Estimates, from a fitted model

Columns: ML-estimated volume per atom [Å³]; ML-estimated formation enthalpy [eV/at.]
UNi12Si6: 12.12 -0.55
NaTbU3Ni3O14: 12.37 -2.78
UCuSn [P63mc]: 21.9 -0.26
PbThF6: 14.70 -3.58
Pu3In: 25.9 -0.44
UC10Br4Cs4O2: 26.3 -0.77
AmMnAsO: 17.95 -1.89
ThI2WO9: 15.18 -1.88
PuGe2Au2: 19.52 -0.47
Rb3AmCl2O2: 26.3 -2.40
Cs2ThP2O8: 17.75 -3.04
Zn(PaO3)2: 13.06 -3.42
ThH5La5Br3: 22.1 -1.20
Tm4K4UO16N2: 14.71 -2.76
RbTlBU2HO9: 15.69 -2.63
USnS: 23.0 -1.19